Surrogate-model predictions

crystal	space group	system	theory	result
sapphire (Al2O3)	-	Nb_Al–Ti_Al	ML-HSE06 hybrid DFT	pair binding energy (EF at the CBM, energy released on pairing) 0.23 eV
tetragonal rutile SnO2	-	S_O–Zn_Sn	ML-predicted HSE06 hybrid DFT	pair binding energy (S_O (q = +4) + Zn_Sn (q = +1) -> (S_O–Zn_Sn) (q = +5), energy released on pairing) 4.75 eV
wurtzite GaN	-	Ca_Ga–Nb_Ga	surrogate HSE06 hybrid DFT	pair binding energy (Ca_Ga (q = -1) + Nb_Ga (q = +1) -> (Ca_Ga–Nb_Ga) (q = 0), energy released on pairing) 0.72 eV
monoclinic ZrO2	P21/c	Ba on Zr's site next to interstitial Mn	ML-estimated HSE06 hybrid DFT	pair binding energy (Ba_Zr (q = -2) + Mn_i (q = +1) -> (Ba_Zr–Mn_i) (q = -1), energy released on pairing) 0.82 eV
bixbyite In2O3	Ia-3	Sn on In's site next to Sr on In's site	ML-HSE06 hybrid DFT	pair binding energy (Sn_In (q = +1) + Sr_In (q = -1) -> (Sn_In–Sr_In) (q = 0), energy released on pairing) 0.47 eV
monoclinic HfO2	-	Se_O–Cu_i	estimated HSE06 hybrid DFT	pair binding energy (neutral defects, energy released on pairing) 0.7 eV
ZB InP	-	Al_In–N_i	ML-HSE06 hybrid DFT	pair binding energy (neutral defects, energy released on pairing) 0.41 eV
cubic BAs	F-43m	Ti on B's site next to interstitial vanadium (V, which isn't a vacancy)	ML-HSE06 hybrid DFT	pair binding energy (EF at the CBM, energy released on pairing) 0.82 eV
hafnon (HfSiO4)	-	As_Si–In_Hf	estimated HSE06 hybrid DFT	pair binding energy (As_Si (q = -3) + In_Hf (q = -1) -> (As_Si–In_Hf) (q = -4), energy released on pairing) -0.8 eV
low quartz (SiO2)	-	Hf_Si–Li_Si	ML-estimated HSE06 hybrid DFT	pair binding energy (EF at midgap, energy released on pairing) 1.34 eV
rutile GeO2	P4_2/mnm	Al_Ge–Se_O	surrogate HSE06 hybrid DFT	pair binding energy (neutral defects, energy released on pairing) 1.32 eV
CuAu-I ordered InGaAs2	P-4m2	Ba on Ga's site next to Li on In's site, an ordered alloy	estimated HSE06 hybrid DFT	pair binding energy (Ba_Ga (q = +1) + Li_In (q = -2) -> (Ba_Ga–Li_In) (q = -1), energy released on pairing) 1.01 eV